amorphous Ge28As20Te35Sb17; ML-r²SCAN+rVV10 (remark: a learned potential made the glass); Young modulus 28 GPa
Fe-Al-Si metallic glass (20 at.% Al and 8 at.% Si, balance Fe); ML-r2SCAN meta-GGA (remark: a learned potential made the glass; the modulus is about 15% above a fully relaxed glass's); Young modulus 145 GPa
Cu-Y-Si-Al metallic glass (21 at.% Y, 12 at.% Si and 8 at.% Al, balance Cu); ML-r2SCAN meta-GGA (remark: a learned potential made the glass; the modulus is about 15% above a fully relaxed glass's); Young modulus 81 GPa
a-Se-Ge-Te-C (36 at.% Ge, 16 at.% Te and 4 at.% C, balance Se); ML-r²SCAN+rVV10 (remark: a learned potential made the glass); Young modulus 22 GPa
a-Mg22.7Si20.2O45.1N12; ML-r²SCAN+rVV10 (remark: a learned potential made the glass); Young modulus 124 GPa
amorphous zinc tungsten sodium indium oxide (Zn0.47W0.24Na0.22In0.07O1.405); ML-r²SCAN+rVV10 (remark: a learned potential made the glass); Young modulus 57 GPa
amorphous tin gallium zinc oxide (Sn0.46Ga0.36Zn0.18O1.64); ML-r²SCAN+rVV10 (remark: a learned potential made the glass); Young modulus 123 GPa
amorphous zinc silicon tungsten magnesium oxide (Zn0.59Si0.18W0.16Mg0.07O1.5); ML-r²SCAN+rVV10 (remark: a learned potential made the glass); Young modulus 74 GPa
amorphous Ni64Ti18P18; ML-r2SCAN meta-GGA (remark: a learned potential made the glass; the modulus is about 15% above a fully relaxed glass's); Young modulus 136 GPa
amorphous Al58Sc22Si12Ga8 oxynitride with 31% N; ML-r²SCAN+rVV10 (remark: a learned potential made the glass); Young modulus 157 GPa
a-Fe-Sb-Ge (29 at.% Sb and 15 at.% Ge, balance Fe); ML-r²SCAN+rVV10 (remark: a learned potential made the glass); Young modulus 72 GPa
amorphous Cu62Si38 oxide; ML-r²SCAN+rVV10 (remark: a learned potential made the glass); Young modulus 67 GPa